These calculated values have been blurred a little, so none is exact.

For La_Ca–Y_Ca in cubic CaF2 (remark: the host may rearrange around La_Ca–Y_Ca(0)), the binding energy (neutral defects, > 0 is attractive) at the approximate hybrid DFT (HSE06) level of theory is 0.84 eV.
At the approximate r2SCAN+rVV10 with HSE06 band edges level, the conduction band offset ΔE_c (positive if lower in BiTeCl) for a HfNBr/BiTeCl heterobilayer is 1.6 eV.
Property: segregation energy E_seg from the bulk; system: a-Ni0.50Ge0.50/Ge contact sample #3 with Ge-site C in the film (site #1, neighbors 3 × Ni, 2 × Ge); approximate r2SCAN (VASP, relaxed) value: 0.05 eV.
Here the energy change on moving the impurity from bulk silicon to the interface for P_Ge or P_Si at the Ge/Si(110) interface (impurity sheet density 1.59×10¹⁴ cm⁻²) is given by approximate hybrid DFT (HSE06) as 0.0 eV.
We consider F_O–Sc_Mg in periclase (MgO), for which the approximate hybrid DFT (HSE06) E(0/+) - E_VBM is about 6.34 eV.
In this work, the upper-bound estimate of the (0 0 1) in-plane migration energy barrier for migration of the Sn_Ni–V_Ni pair in orthorhombic NiSi at the approximate DFT (r2SCAN) level is about 2.78 eV.
For hexagonal LaSeF (0001)/trigonal SrZn2As2 (0001), we find the approximate r2SCAN+rVV10 with HSE06 band edges conduction band offset ΔE_c (positive if lower in SrZn2As2) to be about 0.6 eV.
For trigonal SrZn2As2 (10-11)/cubic CaSe (100), the conduction band offset ΔE_c (positive if lower in CaSe) expected from approximate r2SCAN+rVV10 with HSE06 band edges is about -0.1 eV.
The approximate r2SCAN+rVV10 with HSE06 band edges prediction for the valence band offset ΔE_v (positive if lower in Bi2Te3) of a Bi2Te3/SnS heterobilayer (remark: unreliable, as it has next to no gap; this method failed a lab check: barrier for holes) is -0.11 eV.
Using approximate PBE0, we find that the E(-/0) - E_VBM for Sc_Zr–Ti_Zr in monoclinic ZrO2 is about 0.64 eV.
In this work, the binding energy (neutral defects, > 0 is attractive) for Y_Ca–H_i in fluorite CaF2 at the approximate hybrid DFT (HSE06) level is 3.63 eV.
Q: What is the approximate DFT (r2SCAN) shift in band alignment of Al0.25Ga0.75N with respect to GaN for As in place of N at the interface of Al0.25Ga0.75N on GaN(0001) (0.71×10¹⁴ per cm²)? A: -0.06 eV.
The value we adopt for the approximate hybrid DFT (HSE06) ΔE_m ([0 0 1] direction) of diffusion of interstitial Br in zircon-type ZrSiO4 (+1 charge state) is about 0.20 eV.
